Estimates, from a fitted model

# ML-estimated fundamental band gap [eV]; ML-estimated formation energy [eV/atom]; ML-estimated modulus of compression [GPa]; ML-estimated Debye temperature θ_D [K]
Tl$_2$GeSe$_2$O$_6$: 3.8, -1.11, 38.2, 228
GeBi$_4$O$_8$: 3.0, -1.39, 76, 261
K$_2$VCu$_{0.94}$Ag$_{0.06}$S$_4$: 1.8, -1.07, 23.7, 229
Nb$_{0.8}$Ta$_{0.2}$InTe$_2$O$_8$: 3.6, -1.80, 54, 321
Na0.6Rb0.4ScS2O8: 5.9, -2.26, 35.2, 406
AgCeBaS$_3$: 2.1, -1.91, 51, 241
LaBiFe$_{1.6}$Sc$_{0.4}$O$_6$: 2.1, -2.36, 127, 385
SrY2S4: 3.0, -2.44, 68, 316